ML-r²SCAN gives the (10-11) face of gadolinium indium oxide (Gd3InO6) [R-3] a filled surface states above valence top of 0.7 eV.
ML-r²SCAN gives the (0 0 1) face of GeN2Sr [P-42m] a filled surface states above valence top of 0.17 eV.
ML-r²SCAN predicts that the (111) surface of La2O3 [Ia-3] has a filled surface states above valence top of 0.33 eV.
ML-r²SCAN gives the (2 0 -1) face of Gd2O12S3 [C2/c] a filled surface states above valence top of 0.33 eV.
ML-r²SCAN gives the (0 0 1) face of olivine-type calcium thiosilicate a filled surface states above valence top of 0.6 eV.
ML-r²SCAN predicts that the (0 0 1) face of magnesium beryllium selenide (MgBe3Se4) [I-42m] has a filled surface states above valence top of 0.49 eV.
ML-r²SCAN gives the (1 0 -2) face of calcium metagermanate [P21/c] a filled surface states above valence top of 0.39 eV.
ML-r²SCAN predicts that the (1 0 0) face of calcium iron nitride (Ca3Fe3N5) [P-1] has a filled surface states above valence top of 0.16 eV.
ML-r2SCAN+U predicts that the (1 0 -1) face of Lu3O13P3Sr [P21/m] has a filled surface states above valence top of 0.53 eV.
ML-r²SCAN gives the (1 0 0) face of potassium thiogallate [Pna21] a filled surface states above valence top of 0.6 eV.
ML-r²SCAN predicts that the (0 0 1) face of yttrium indium selenide (Y3In5Se12) [P21/m] has a filled surface states above valence top of 0.27 eV.
ML-r2SCAN+U gives the (0 0 1) face of lutetium sodium oxide (LuNaO4) [P2/c] a filled surface states above valence top of 0.26 eV.